Surrogate-model predictions

Pd (100) (Fm-3m)/LaB6 (111) (Pm-3m) / ML-predicted r2SCAN+rVV10 / work of separation 3 J/m²
TaNi3 (010) (Pmmn)/TiIr3 (111) (Pm-3m) / ML-predicted r2SCAN+rVV10 / work of separation 5.2 J/m²
TbAs (100) (Fm-3m)/SrTe (100) (Fm-3m) / ML-predicted r2SCAN+rVV10 (remark: this method failed a lab check: work of separation) / work of separation 0.6 J/m²
V3Sn (111) (Pm-3n)/CaO2H2 (0001) (P-3m1) / ML-predicted r2SCAN+rVV10 (remark: this method failed a lab check: work of separation) / work of separation 0.9 J/m²
Cu6Sn5 (100) (C2/c)/Rb2PtCl6 (110) (Fm-3m) / ML-predicted r2SCAN+rVV10 (remark: this method failed a lab check: work of separation) / work of separation 0.5 J/m²
Pbcn CaNb2O6(100) on Pm-3m TlBr(110) / ML-predicted r2SCAN+rVV10 / work of separation 0.9 J/m²
TaNi3 (001) (Pmmn)/CoSi2 (111) (Fm-3m) / ML-predicted r2SCAN+rVV10 / work of separation 4 J/m²
LaPb3 (110) (Pm-3m)/AgSbF6 (110) (Ia-3) / ML-predicted r2SCAN+rVV10 (remark: this method failed a lab check: work of separation) / work of separation 3.1 J/m²
Ca(001) on La2O3(0001) (A-type sesquioxide structure) / ML-predicted r2SCAN+rVV10 (remark: this method failed a lab check: a work of adhesion's change between two substrates) / work of separation 1.1 J/m²
Au (111) (Fm-3m)/NiSb (10-11) (P63/mmc) / ML-predicted r2SCAN+rVV10 / work of separation 2.2 J/m²
NbGe2 (10-10) (P6222)/Cu3Al (100) (Pmmn) / ML-predicted r2SCAN+rVV10 / work of separation 2.4 J/m²
HfGe2 (021) (Cmcm)/Ag2O3 (110) (Fdd2) / ML-predicted r2SCAN+rVV10 (remark: this method failed a lab check: work of separation) / work of separation 5.6 J/m²
Ba2BiSbO6 (0001) (R-3)/BaPbO3 (110) (Imma) / ML-predicted r2SCAN+rVV10 / work of separation 1.3 J/m²
BaSnO3 (110) (Pm-3m)/PrScO3 (100) (Pnma) / ML-predicted r2SCAN+rVV10 / work of separation 3 J/m²
Ti3SiC2 (0001) (P63/mmc)/Hf (10-10) (P63/mmc) / ML-predicted r2SCAN+rVV10 / work of separation 4.7 J/m²
LaSb (100) (Fm-3m)/HfZrO4 (001) (P-1) [baddeleyite (001)] / ML-predicted r2SCAN+rVV10 (remark: this method failed a lab check: work of separation) / work of separation 0.9 J/m²